Estimates, from a fitted model

# ML-estimated energy gap [eV]; ML-estimated thermal conductivity λ [W/(m K)]; ML-estimated rigidity [GPa]; ML-estimated formation enthalpy [eV atom⁻¹]; ML-estimated average atomic volume [Å³]
Dy2H3O6Y3: 3.8 3.1 66 -2.97 12.80
Cd0.19Zn0.81Se: 2.4 3.8 25.2 -0.83 23.7
Nb7O19Y: 3.5 1.9 54 -2.97 12.48
Al0.77In0.23As0.41Sb0.59 (F-43m): 1.5 5.8 31.9 -0.34 27.2
lanthanum sulfide iodide (LaSI) (No. 62): 3.4 0.9 19.7 -2.22 31.5
O6SbSr2Tb: 4.0 2.6 73 -3.02 14.20
Cd0.92Hg0.08O: 2.3 4.0 42.9 -1.26 13.19
RbHoCdSe3: 2.5 1.0 16.1 -1.53 29.5